Surrogate-model predictions for known or invented materials

We ran ML-r²SCAN on Nb6Cd2SnS17 (Pm) (remark: without LO-TO splitting) and found that its top optical phonon is 437 cm-1.